Output of a DFT surrogate for known or invented materials (not simulated directly):

Within ML-r2SCAN+rVV10, KLaSe4 in P4/nbm (at 300 K) is found to have a median v$_{g}$ (heat carriers) of 2.0 km/s.